ML-r2SCAN+rVV10, averaged at 300 K gives BiGaH8 in C2/m a direction-averaged hole mass of 1.26 m_e.
ML-r2SCAN+U+rVV10 gives TlMoAu2Br8 in P-1 a hole effective mass mh* of 2.08 m_e.
ML-r²SCAN gives La2Cr3O12 in Fddd a hole effective mass mh* of 10.2 m_e.
ML-r²SCAN predicts that K2Zr(PO4)2 in P-3 has a hole effective mass mh* of 13.9 m_e.
ML-r2SCAN+rVV10 gives Mg12H10Sb2N2O2 in P21/c a hole effective mass mh* of 1.14 m_e.
ML-r²SCAN gives K4RhCo3S8 in R-3m a hole effective mass mh* of 3.01 m_e.
ML-r2SCAN+rVV10 predicts that Mg4Zr2Te2AsN3 in P21 has a hole effective mass mh* of 0.50 m_e.
ML-r²SCAN gives SrCa3La8Nb3Sb2O27 in P1 a hole effective mass mh* of 14.3 m_e.
ML-r2SCAN+rVV10 gives C8H9N3O2S2 in P-1 a hole effective mass mh* of 6.7 m_e.
ML-r2SCAN+rVV10 predicts that BePO4 in P-1 has a hole effective mass mh* of 7.9 m_e.
ML-r2SCAN, averaged at 300 K, over all directions predicts that Ga4Ag4Te3Se2S3 in Pnnm has a direction-averaged hole mass of 0.82 m_e.
ML-r2SCAN+rVV10 gives C6H16AsN in P21 a hole effective mass mh* of 5.7 m_e.
ML-r²SCAN predicts that Al2SiO5 in P-1 has a hole effective mass mh* of 3.22 m_e.
ML-r2SCAN+rVV10 predicts that C6H9N2O5P in Cc has a hole effective mass mh* of 12.4 m_e.
ML-r2SCAN+rVV10 predicts that C15H12N4OSe in P-1 has a hole effective mass mh* of 7.5 m_e.
ML-r2SCAN+rVV10 predicts that C8H18N3S3V in P21 has a hole effective mass mh* of 8.8 m_e.
ML-r²SCAN gives AcTaO4 in Cmc21 a hole effective mass mh* of 3.04 m_e.
ML-r2SCAN+U gives GaVSe2O8 in P-4 a hole effective mass mh* of 7.7 m_e.
ML-r2SCAN+U predicts that AgMnPdO4 in Imma has a hole effective mass mh* of 2.27 m_e.
ML-r2SCAN+rVV10 predicts that TaVS6 in P1 has a hole effective mass mh* of 2.42 m_e.
ML-r²SCAN gives K6Y4Ho8O21 in Pnma a hole effective mass mh* of 3.2 m_e.
ML-r²SCAN predicts that RbBF4 in Pnma has a hole effective mass mh* of 23.5 m_e.
ML-r²SCAN gives Ru2SeS3 in P21 a hole effective mass mh* of 2.20 m_e.
ML-r²SCAN gives La2CuNiO5 in R3 a hole effective mass mh* of 0.95 m_e.